Calculated results with some random noise added

[approximate hybrid DFT (HSE06)] α-Al2O3 (R-3c), C on Al's site next to N on O's site (remark: C_Al–N_O(+4) has rearranged away from the named sites): association energy for C_Al^{+} + N_O^{3+} → (C_Al-N_O)^{4+} (positive = bound) = 2.9 eV
[approximate hybrid DFT (HSE06)] diamond cubic elemental silicon (Fd-3m, #227), In–Si defect pair (In_Si–Si_i): association energy for In_Si^{-} + Si_i^{2+} → (In_Si-Si_i)^{+} (positive = bound) = 1.29 eV